Estimates for ideal, clean interfaces

At the surrogate r2SCAN+rVV10 level, YSi2(10-11) (P6/mmm) grown on SrMg(111) (Pm-3m) shows a work of interfacial separation of 1.56 J/m2. According to surrogate r2SCAN+rVV10, NiGe(001) (Pnma) grown on VN(100) (Fm-3m) has a work of interfacial separation of 1.42 J/m2. At the surrogate r2SCAN+rVV10 level, Ag(100) (Fm-3m) grown on V3B2(201) (P4/mbm) shows a work of interfacial separation of 2.79 J/m2. According to surrogate r2SCAN+rVV10, AgCl(110) (Fm-3m) grown on MoS2(0001) (R3m) has a work of interfacial separation of 0.44 J/m2. According to surrogate r2SCAN+rVV10, Fm-3m Ac(111) on P63/mmc Lu(0001) has a work of interfacial separation of 1.94 J/m2. At the surrogate r2SCAN+rVV10 level, YTaO4(001) (P2/c) grown on PtO2(010) (Pnnm) shows a work of interfacial separation of 2.31 J/m2. According to surrogate r2SCAN+rVV10, MgAl2O4(111) (Fd-3m) grown on FeP2(001) (Pnnm) has a work of interfacial separation of 2.52 J/m2. At the surrogate r2SCAN+rVV10 level, Mo5Si3(101) (I4/mcm) grown on Ta2O5(100) (C2/c) (remark: this method failed a lab check: work of separation) shows a work of interfacial separation of 1.81 J/m2. At the surrogate r2SCAN+rVV10 level, Fm-3m InTe(100) on Fm-3m Al(111) shows a work of interfacial separation of 0.84 J/m2. According to surrogate r2SCAN+rVV10, Ta2C(0001) (P-3m1) grown on SrMg2Sb2(0001) (P-3m1) (remark: this method failed a lab check: work of separation) has a work of interfacial separation of 2.06 J/m2. According to surrogate r2SCAN+rVV10, Cu(111) (Fm-3m) grown on NbPd3(112) (I4/mmm) has a work of interfacial separation of 3.58 J/m2. According to surrogate r2SCAN+rVV10, Pr2O2S(0001) (P-3m1) grown on SrMg2Sb2(0001) (P-3m1) has a work of interfacial separation of 0.91 J/m2.